Estimated by a model fitted to DFT

Compound & Theory & Remark & Work of separation [J/m2] \\
\hline
TiN(001) on Bi2O3(−101) (bismite structure) & ML-predicted r2SCAN+rVV10 & this method failed a lab check: a work of adhesion's change between two substrates & 1.3 \\
SrHg(110) covered by Ba3SnO(100) & ML-predicted r2SCAN+rVV10 & - & 1.1 \\
Nb3B2(100) covered by YGe3(010) & ML-predicted r2SCAN+rVV10 & - & 3.7 \\
Pm-3n Nb3Te(110) on Fd-3m Ca2Nb2O7(110) & ML-predicted r2SCAN+rVV10 & this method failed a lab check: work of separation & 2.2 \\
ZrB2(10-11) covered by MoSi2(110) & ML-predicted r2SCAN+rVV10 & - & 3.6 \\
InPO4(001) covered by YPt3(100) & ML-predicted r2SCAN+rVV10 & this method failed a lab check: work of separation & 2.5 \\
SrMg(111) covered by Au(111) & ML-predicted r2SCAN+rVV10 & - & 2.5 \\
Re(0001) bonded to Zr-terminated CaZrO3(010) & ML-predicted r2SCAN+rVV10 & this method failed a lab check: a work of adhesion's change between two substrates & 1.6 \\